* Bi3SbSe6 [P2_1/m, #11], missing Sb atom, defect formation energy minimized over growth conditions: ML-r²SCAN with HSE06 band edges (remark: further charges may be stable) E_form (EF at midgap) 0.8 eV